Approximate values: calculated results with some random noise added.

The approximate r²SCAN (Ansatz, relaxing) E_seg per defect for a Σ17(223) grain boundary in Cu (structure 2) with Si at interstitial sites 1 and 2 is about 0.4 eV.
For a nearest-neighbor Si(C)–N(i) pair in 4H-SiC (P6_3mc, hexagonal) (remark: Si_C–N_i(+3) can rearrange into a lower defect; Si_C–N_i can rearrange into a lower defect), the metastable ε(2+/3+) − Ev expected from approximate hybrid DFT (HSE06) is 1.0 eV.
The approximate DFT (r2SCAN) data give the vacancy formation energy (Evf) for Al-vacancy-assisted migration of Al-site Ru in fcc Al as about 1.1 eV.
For a nearest-neighbor Ge(La)–Zr(La) pair in hexagonal La2O3 (P-3m1, trigonal) (remark: the host may rearrange around Ge_La–Zr_La(+3)), the approximate PBE0 ε(2+/3+) − Ev is about 1.5 eV.
What does approximate dielectric-dependent hybrid+SOC give for the valence band discontinuity ΔEv (positive if higher in La0.5Bi0.5ScO3) of the La0.5Bi0.5ScO3–KTaO3 heterointerface, pseudomorphic on PbTiO3(001)? about 1.2 eV.
The work of separation for Pm-3m TiTc(110) on Cc Cu2GeS3(010) (remark: this method failed a lab check: work of separation), according to approximate r²SCAN+rVV10, is 2.53 J/m2.
In the case of C migration by the vacancy mechanism in SnO2 (P42/mnm, rutile, on O's site, paired with a vacancy of O, charge 0, unpaired electrons: 2) (remark: At the lowest form or the saddle a carrier is only weakly bound, and spreads over much of the supercell), the migration energy along [0 0 1] from approximate hybrid DFT (HSE06) is 2.8 eV.
With approximate hybrid DFT (HSE06), the Ec − ε(+/2+) for C(i) in 4H-SiC (P6_3mc, hexagonal) is about 2.16 eV.
Approximate r²SCAN with HSE06 band edges puts the hole barrier height for a film of WNi4 on ZnO(10-10) (remark: this method failed its lab check) at about 1.9 eV.
This section concerns a nearest-neighbor P(Ge)–V(O) pair in hexagonal GeO2 (remark: P_Ge–v_O(0) is lower with its parts further apart), whose Ec − ε(−/0) in approximate hybrid DFT (HSE06) is about 0.0 eV.
In the approximate DFT (r2SCAN) description of a nearest-neighbor V(O)–V(O) pair in monoclinic ZrO2, the lowest calculated energy vs. the NN pair (charge +4, separation 4.03 Å) is about -0.51 eV.
Applied to Mg in place of Ge or Si at the interface of Si on Si0.75Ge0.25(001) (1.66×10¹⁴ per cm²) (remark: the alloy is an ordered stand-in), approximate DFT (r2SCAN) gives the dopant energy at the interface relative to that in bulk Si0.75Ge0.25 as -0.1 eV.
The approximate r²SCAN+rVV10 work of separation for cubic InP(110) deposited on ferroelectric orthorhombic ZrO2(110) is 0.86 J/m2.
